{"compound": "orthorhombic Tl2InPbCl9", "space_group": "Pmmm", "method": "ML-r²SCAN+rVV10", "hole mass [m_e]": 2.01}
{"compound": "monoclinic Ni3H4PbBr4O4", "space_group": "Cm", "method": "ML-r²SCAN, averaged at 300 K, over all directions", "mean hole mass [mₑ]": 1.84}
{"compound": "tetragonal K2NaPaF8", "space_group": "I-4m2", "method": "ML-DFT (r2SCAN)", "hole mass [m_e]": 11.5}
{"compound": "Ba2SrZr2Zn2F18", "space_group": "R3m", "method": "ML-DFT (r2SCAN)", "hole mass [m_e]": 14.1}